an ML model of the study of a defect (r2SCAN, against HSE06's band edges, with one trapped carrier's self-interaction removed) predicts that Li on Ca's site in Ca3Pb2O7 (Cmc21) (remark: further charges may be stable) has a defect formation energy E_f (EF at midgap, most favorable chemical potentials) of 1.6 eV.
ML-r2SCAN+rVV10 with HSE06 band edges gives a Zn vacancy defect in Zn₄GeAs₂S₃ (P2₁/m) (in the growth limit that most favours this defect) (remark: further charges may be stable) a defect formation energy with EF halfway between the VBM and CBM of 0.8 eV.
ML-r2SCAN with HSE06 band edges predicts that Ce replacing Li in monoclinic Li₃BN₂ (in the growth limit that most favours this defect) (remark: further charges may be stable) has a defect formation energy with EF halfway between the VBM and CBM of 2.1 eV.
an ML model of the study of a defect (r2SCAN+rVV10, against HSE06's band edges) gives interstitial H in Cs₂SnI₂Cl₂ (I4/mmm) (remark: further charges may be stable) a defect formation energy E_f (EF at midgap, most favorable chemical potentials) of 1.8 eV.